Properties predicted by machine learning for real and hypothetical materials (not calculations).

formula, symmetry, case, functional, remark, result
P-3m1 PdTe2(0001) on C2/m Gd3BiO3(100), -, -, ML-r²SCAN+rVV10, this method failed a lab check, ideal work of separation 0.99 J m⁻²
amorphous Zr73Ni12Cu15, -, -, ML-DFT-r2SCAN, a learned potential made the glass, formation energy -0.04 eV/atom
MoMn3W4, Pmmm, -, ML-DFT-r2SCAN, -, plasma frequency ω_p 4.20 eV
"junction between β-Ga0.75Al1.25O3 and β-Ga0.5Al1.5O3, strained to β-Ga2O3 (−201)", -, -, an ML model of a dielectric-dependent hybrid + spin-orbit coupling, this method failed a lab check, valence band offset E_v(β-Al1.25Ga0.75O3) − E_v(β-Al1.5Ga0.5O3) 0.08 eV
P-3m1 MgI2(0001) on Fm-3m Na2Se(111), -, -, ML-r²SCAN+rVV10 with HSE06 band edges, -, valence band offset E_v(MgI2) − E_v(Na2Se) -2.24 eV
HgInAlO4, I-4, -, ML-r²SCAN+rVV10, -, bulk modulus 94 GPa
"Zr2Pd deposited on Si (100), with interfacial Mg", -, -, ML-DFT-r2SCAN, -, interfacial energy -0.26 J m⁻²
non-crystalline Ag22S78, -, -, ML-r²SCAN+rVV10, a learned potential made the glass, mass density (ρ) 3.68 g cm⁻³
a-SiO2/a-HfO2 heterostructure with a ternary oxide interlayer of 75 cation% Rb and 25 cation% P, -, -, ML-DFT-r2SCAN, a learned potential made the glass; this method failed a lab check; the HfO2 is largely crystalline, threshold voltage shift -1.677 V
Cu(BrO3)(OH), Pnma, -, ML-r²SCAN+rVV10, without LO-TO splitting, highest optical phonon frequency at Γ 3690 cm⁻¹
PON, P21/c, O on N's site, ML-r²SCAN with HSE06 band edges, further charges may be stable, ε(+/0) − E_v 3.66 eV
ordered Ca2Hf0.5Zr1.5NiC2, P-4, -, "ML-r²SCAN, quasi-harmonic to first order", -, r2SCAN-calculated average linear thermal expansivity at T = 300 K 8.4 ppm/K
"junction between Al0.6875In0.3125P and Zn0.8125Mg0.1875S0.375Te0.625, strained to InP (001)", -, -, ML-HSE06 + spin-orbit coupling, this method failed a lab check, valence band offset E_v(In0.3125Al0.6875P) − E_v(Zn0.8125Mg0.1875S0.375Te0.625) -0.15 eV
CaMn2C2, I4/mmm, -, ML-DFT-r2SCAN, -, plasma frequency ω_p 2.98 eV
TlLa2NiO6, P21/c, -, ML-DFT-HSE06, -, estimated band gap E_g 1.49 eV
InSnSe2, R-3m, (10-14) surface, ML-RPBE, -, oxygen adsorption energy calculated with the RPBE functional 1.21 eV
Ba2CuAuO4, P4/mmm, -, ML-DFT-r2SCAN, without LO-TO splitting, highest optical phonon frequency at Γ 603 cm⁻¹
CoPdSn2, P-3m1, -, ML-r²SCAN+rVV10, -, elastic shear modulus 50 GPa
Li7IrO6, R3, N on O's site, ML-r²SCAN with HSE06 band edges, further charges may be stable, ε(+/0) − E_v 0.45 eV
non-crystalline Ge4Sb46Te50, -, -, ML-r²SCAN+rVV10, a learned potential made the glass, mass density (ρ) 5.88 g cm⁻³
ordered Na0.5Li0.5BiSe2, P2/m, at 300 K, ML-r²SCAN+rVV10, -, monoisotopic lattice thermal conductivity 1.12 W/m-K
"junction between Al0.375Ga0.625As0.1875Sb0.8125 and Al0.25Ga0.75P0.25Sb0.75, strained to AlP (110)", -, -, ML-HSE06 + spin-orbit coupling, this method failed a lab check, valence band offset E_v(Al0.375Ga0.625As0.1875Sb0.8125) − E_v(Al0.25Ga0.75P0.25Sb0.75) 0.09 eV
Lu15YO24, Cm, -, ML-DFT-r2SCAN, -, ε_s 12.4
Si0.75Ge0.25/Si0.71875Ge0.28125 on Ge(110), -, -, ML-HSE06 + spin-orbit coupling, this method failed a lab check, conduction band offset E_c(Si0.71875Ge0.28125) − E_c(Si0.75Ge0.25) 0.02 eV